Machine-learning estimates, not calculations

When substitutional Si paired with substitutional Zn in cubic diamond (C) is calculated with estimated HSE06 (remark: shallow levels aren't counted), the (0/-) acceptor level below the conduction band is 1.52 eV.